ML estimates for known or invented materials (not calculations)

Al0.1875Ga0.8125As/GaAs0.4375P0.5625 on ZnSe(001) by ML-HSE06 + spin-orbit coupling (remark: this method failed a lab check) => conduction band discontinuity ΔE_c (positive if higher in GaAs₀.₄₃₇₅P₀.₅₆₂₅) 0.15 eV
ZnO/In₀.₁₂₅Al₀.₅₆₂₅Ga₀.₃₁₂₅N heterojunction (substrate: Al₀.₁₈₇₅Ga₀.₈₁₂₅N(0001)) by ML-HSE06 + spin-orbit coupling (remark: this method failed a lab check) => conduction band discontinuity ΔE_c (positive if higher in In₀.₁₂₅Al₀.₅₆₂₅Ga₀.₃₁₂₅N) 0.63 eV
InAsP (P fraction 0.875)/In₀.₅₆₂₅Al₀.₄₃₇₅As₀.₄₃₇₅P₀.₅₆₂₅ heterojunction (substrate: InP(110)) by ML-HSE06 + spin-orbit coupling (remark: this method failed a lab check) => conduction band discontinuity ΔE_c (positive if higher in In₀.₅₆₂₅Al₀.₄₃₇₅As₀.₄₃₇₅P₀.₅₆₂₅) 0.32 eV
AlGaN (Al fraction 0.1875)/In₀.₀₆₂₅Al₀.₃₁₂₅Ga₀.₆₂₅N heterojunction (substrate: GaN(10−10)) by ML-HSE06 + spin-orbit coupling (remark: this method failed a lab check) => conduction band discontinuity ΔE_c (positive if higher in In₀.₀₆₂₅Al₀.₃₁₂₅Ga₀.₆₂₅N) -0.04 eV
InGaAs (In fraction 0.875)/In₀.₁₈₇₅Ga₀.₈₁₂₅As₀.₉₃₇₅Sb₀.₀₆₂₅ heterojunction (substrate: InP(110)) by ML-HSE06 + spin-orbit coupling (remark: this method failed a lab check) => conduction band discontinuity ΔE_c (positive if higher in In₀.₁₈₇₅Ga₀.₈₁₂₅As₀.₉₃₇₅Sb₀.₀₆₂₅) 0.06 eV
In0.4375Al0.5625As/GaAs0.5P0.5 on GaAs(001) by ML-HSE06 + spin-orbit coupling (remark: this method failed a lab check) => conduction band discontinuity ΔE_c (positive if higher in GaAs₀.₅P₀.₅) 0.08 eV
GaAsSb (Sb fraction 0.8125)/In₀.₂₅Al₀.₄₃₇₅Ga₀.₃₁₂₅As heterojunction (substrate: InP(001)) by ML-HSE06 + spin-orbit coupling (remark: this method failed a lab check) => conduction band discontinuity ΔE_c (positive if higher in In₀.₂₅Al₀.₄₃₇₅Ga₀.₃₁₂₅As) -0.21 eV
ZnSTe (Te fraction 0.9375)/InAlAs (In fraction 0.0625) heterojunction (substrate: InP(001)) by ML-HSE06 + spin-orbit coupling (remark: this method failed a lab check) => conduction band discontinuity ΔE_c (positive if higher in In₀.₀₆₂₅Al₀.₉₃₇₅As) -0.57 eV
Al₀.₂₅Ga₀.₇₅As₀.₃₁₂₅P₀.₆₈₇₅/In₀.₀₆₂₅Al₀.₉₃₇₅As₀.₁₈₇₅P₀.₈₁₂₅ heterojunction (substrate: GaAs(001)) by ML-HSE06 + spin-orbit coupling (remark: this method failed a lab check) => conduction band discontinuity ΔE_c (positive if higher in In₀.₀₆₂₅Al₀.₉₃₇₅As₀.₁₈₇₅P₀.₈₁₂₅) -0.32 eV
In₀.₄₃₇₅Al₀.₅₆₂₅As₀.₈₇₅P₀.₁₂₅/AlAs heterojunction (substrate: GaAs(110)) by ML-HSE06 + spin-orbit coupling (remark: this method failed a lab check) => conduction band discontinuity ΔE_c (positive if higher in AlAs) 0.00 eV
In0.1875Al0.4375Ga0.375As/In0.75Ga0.25As0.625P0.375 on GaAs(001) by ML-HSE06 + spin-orbit coupling (remark: this method failed a lab check) => conduction band discontinuity ΔE_c (positive if higher in In₀.₇₅Ga₀.₂₅As₀.₆₂₅P₀.₃₇₅) -0.59 eV
ZnSe/Si0.59375Ge0.40625 on Cd0.4375Mg0.5625S0.9375Se0.0625(110) by ML-HSE06 + spin-orbit coupling (remark: this method failed a lab check) => conduction band discontinuity ΔE_c (positive if higher in Si₀.₅₉₃₇₅Ge₀.₄₀₆₂₅) -0.21 eV
InAlP (In fraction 0.25)/In₀.₁₂₅Ga₀.₈₇₅As₀.₅P₀.₅ heterojunction (substrate: InP(001)) by ML-HSE06 + spin-orbit coupling (remark: this method failed a lab check) => conduction band discontinuity ΔE_c (positive if higher in In₀.₁₂₅Ga₀.₈₇₅As₀.₅P₀.₅) -0.06 eV
Al₀.₁₈₇₅Ga₀.₈₁₂₅As₀.₀₆₂₅P₀.₉₃₇₅/AlGaP (Al fraction 0.1875) heterojunction (substrate: In₀.₃₇₅Ga₀.₆₂₅As(001)) by ML-HSE06 + spin-orbit coupling (remark: this method failed a lab check) => conduction band discontinuity ΔE_c (positive if higher in Al₀.₁₈₇₅Ga₀.₈₁₂₅P) -0.02 eV
AlGaAs (Al fraction 0.875)/HgMgSe (Hg fraction 0.375) heterojunction (substrate: InP(110)) by ML-HSE06 + spin-orbit coupling (remark: this method failed a lab check) => conduction band discontinuity ΔE_c (positive if higher in Hg₀.₃₇₅Mg₀.₆₂₅Se) -0.74 eV
Hg₀.₆₈₇₅Mg₀.₃₁₂₅Se₀.₁₈₇₅Te₀.₈₁₂₅/InAlSb (In fraction 0.3125) heterojunction (substrate: MgSe₀.₁₈₇₅Te₀.₈₁₂₅(110)) by ML-HSE06 + spin-orbit coupling (remark: this method failed a lab check) => conduction band discontinuity ΔE_c (positive if higher in In₀.₃₁₂₅Al₀.₆₈₇₅Sb) 1.02 eV